| formula | functional | remark | Ev(first layer) - Ev(second layer) [eV] |
|---|---|---|---|
| SiGe (Ge content 53.125%)/MgS interface, strained to Ge (001) | ML-HSE06 + spin-orbit coupling | this method failed a lab check | 2.4 |
| AlP0.9375Sb0.0625/In0.9375Ga0.0625As on CdS(110) | ML-HSE06 + spin-orbit coupling | this method failed a lab check | -0.6 |
| In0.375Al0.625P/In0.5625Al0.0625Ga0.375P on GaAs(110) | ML-HSE06 + spin-orbit coupling | this method failed a lab check | -0.3 |
| GaAsP (P content 75%)/GaAsP (P content 56.25%) interface, strained to In₀.₁₂₅Ga₀.₈₇₅P (001) | ML-HSE06 + spin-orbit coupling | this method failed a lab check | -0.1 |
| SiGe (Ge content 84.375%)/MgS interface, strained to AlAs (001) | ML-HSE06 + spin-orbit coupling | this method failed a lab check | 2.5 |
| Al0.125Ga0.875As0.5625Sb0.4375/In0.3125Ga0.6875As0.6875P0.3125 on GaSb(001) | ML-HSE06 + spin-orbit coupling | this method failed a lab check | 0.2 |
| GaAsSb (Sb content 6.25%)/InAlAs (In content 6.25%) interface, strained to In₀.₈₁Al₀.₁₉As (001) | ML-HSE06 + spin-orbit coupling | this method failed a lab check | 0.6 |
| ZnCdS (Zn content 37.5%)/In₀.₃₇₅Al₀.₃₇₅Ga₀.₂₅P interface, strained to AlAs (001) | ML-HSE06 + spin-orbit coupling | this method failed a lab check | -0.9 |
| In₀.₀₆₂₅Ga₀.₉₃₇₅As₀.₇₅Sb₀.₂₅/GaAsSb (Sb content 93.75%) interface, strained to InP (001) | ML-HSE06 + spin-orbit coupling | this method failed a lab check | -0.5 |
| In₀.₁₈₇₅Ga₀.₈₁₂₅As₀.₀₆₂₅Sb₀.₉₃₇₅/In₀.₂₅Al₀.₇₅As₀.₁₈₇₅Sb₀.₈₁₂₅ interface, strained to GaSb (001) | ML-HSE06 + spin-orbit coupling | this method failed a lab check | 0.4 |
| Si0.75Ge0.25/Si0.1875Ge0.8125 on Ge0.96875Sn0.03125(001) | ML-HSE06 + spin-orbit coupling | this method failed a lab check | -0.3 |
| Al0.375Ga0.625N/In0.25Ga0.75N on GaN(0001) | ML-HSE06 + spin-orbit coupling | this method failed a lab check | -0.5 |
| InAsP (P content 68.75%)/MgSeTe (Te content 56.25%) interface, strained to InP (110) | ML-HSE06 + spin-orbit coupling | this method failed a lab check | 0.5 |
| InGaAs (In content 68.75%)/InAlAs (In content 25%) interface, strained to ZnSe₀.₁₈₇₅Te₀.₈₁₂₅ (110) | ML-HSE06 + spin-orbit coupling | this method failed a lab check | 0.3 |
| Zn₀.₁₈₇₅Cd₀.₁₂₅Mg₀.₆₈₇₅Se/Al₀.₉₃₇₅Ga₀.₀₆₂₅As₀.₉₃₇₅Sb₀.₀₆₂₅ interface, strained to InP (001) | ML-HSE06 + spin-orbit coupling | this method failed a lab check | -1.4 |
| ZnTe/AlGaSb (Al content 37.5%) interface, strained to GaSb (110) | ML-HSE06 + spin-orbit coupling | this method failed a lab check | -0.7 |